ML-r2SCAN+rVV10 gives MgC$_4$N$_3$ (Ima2, orthorhombic) (remark: without LO-TO splitting) an ω$_{max}$(Γ) of 2340 cm-1.
ML-r2SCAN+rVV10 predicts that Y$_3$Co$_2$Te$_2$ (P-3m1, trigonal) (remark: without LO-TO splitting) has an ω$_{max}$(Γ) of 251 cm-1.
ML-r²SCAN gives Bi$_{23}$ScGe$_2$O$_{40}$ (P1, triclinic) (remark: without LO-TO splitting) an ω$_{max}$(Γ) of 761 cm-1.
ML-r²SCAN gives TaYN$_2$ (R-3m, rhombohedral) (remark: without LO-TO splitting) an ω$_{max}$(Γ) of 577 cm-1.
ML-r²SCAN predicts that CaY2O4 (Pnma) (remark: without LO-TO splitting) has an ω$_{max}$(Γ) of 646 cm-1.
ML-r²SCAN predicts that Ba$_2$Ti$_4$O$_9$F$_2$ (P-1, triclinic) (remark: without LO-TO splitting) has an ω$_{max}$(Γ) of 855 cm-1.
ML-r²SCAN gives Ag$_2$Au$_5$ (R-3, rhombohedral) (remark: without LO-TO splitting) an ω$_{max}$(Γ) of 159 cm-1.
ML-r²SCAN gives SrTiSiO$_5$ (P2$_1$/c, monoclinic) (remark: without LO-TO splitting) an ω$_{max}$(Γ) of 1013 cm-1.
ML-r²SCAN predicts that Sc2Co3Ru (R-3m) (remark: without LO-TO splitting) has an ω$_{max}$(Γ) of 315 cm-1.
ML-r²SCAN gives GdYAl2O6 (Pmn21) (remark: without LO-TO splitting) an ω$_{max}$(Γ) of 741 cm-1.
ML-r²SCAN predicts that Al6Sb4O12Se3 (Fd-3m) (remark: without LO-TO splitting) has an ω$_{max}$(Γ) of 880 cm-1.
ML-r2SCAN+rVV10 gives YAlInS$_3$ (P1, triclinic) (remark: without LO-TO splitting) an ω$_{max}$(Γ) of 453 cm-1.
ML-r²SCAN gives Al6Ga4Ge2Ru2C (I4mm) (remark: without LO-TO splitting) an ω$_{max}$(Γ) of 577 cm-1.
ML-r²SCAN predicts that yttrium gallium garnet (Y$_3$Ga$_5$O$_{12}$) (remark: without LO-TO splitting) has an ω$_{max}$(Γ) of 743 cm-1.
ML-r2SCAN+rVV10 predicts that MgZn$_4$Te$_5$ (Pnna, orthorhombic) (remark: without LO-TO splitting) has an ω$_{max}$(Γ) of 285 cm-1.
ML-r2SCAN+U predicts that ZnGeF6 (R-3) (remark: without LO-TO splitting) has an ω$_{max}$(Γ) of 659 cm-1.